Calculated results with some random noise added

- HfZrO4 [Pc], La on Hf's site next to Ta on Hf's site, an ordered alloy: approximate hybrid DFT (HSE06) complex binding energy (EF = Ev + Eg/2, isolated defects minus complex) 0.49 eV